Rough figures, taken from calculations and perturbed at random

We ran approximate HSE06 on the B_C-H_i pair in 4H-SiC and found that its binding energy associated with B_C(-1) + H_i(-1) → B_C–H_i(-2) is -0.63 eV. When yttrium in place of one aluminum atom paired with a missing nitrogen atom in wurtzite AlN is calculated with approximate HSE06, the binding energy of the -1 complex is 1.53 eV. We ran approximate HSE06 on the nearest-neighbour configuration of the Hf-on-Al substitution and Ca at a site normally held by Al in α-Al2O3 and found that its energy gain upon Ca_Al(0) + Hf_Al(+1) → Ca_Al–Hf_Al(+1) is -0.01 eV. We ran approximate HSE06 on the nearest-neighbour configuration of an empty O lattice site and Zr at a site normally held by Si in low quartz (SiO2) and found that its binding energy in the neutral charge state is -0.2 eV. We ran approximate HSE06 on the F_N-In_Ga complex in wurtzite GaN (P63mc) and found that its energy gain upon F_N(0) + In_Ga(0) → F_N–In_Ga(0) is 0.88 eV.